Values estimated by a neural network for real and hypothetical materials

formula; symmetry; theory; birefringence at long wavelengths
SrSnSe2; Pmc21; ML-r2SCAN+rVV10 shifted to the HSE06 gap; 0.55
C8H15NO2; P2; ML-r2SCAN+rVV10 shifted to the HSE06 gap; 0.057